the silver oxide AgO2 [R-3m] was studied in ML-DFT (r2SCAN), where its estimated band gap Eg equals 0.00 eV.
the Cr-Pd-Ag compound CrPd2Ag [P4/mmm] was studied in ML-DFT (r2SCAN), where its ΔEf equals -0.13 eV/atom.
Within ML-r2SCAN and r2SCAN+rVV10, Pu2V3O3F19 [P-1] is found to have an optical dielectric constant of 2.71.
The (110) surface of lithium vanadium oxide LiVO2 [I4_1/amd] was studied in ML-DFT (r2SCAN), where its valence band maximum below the vacuum level equals 2.92 eV.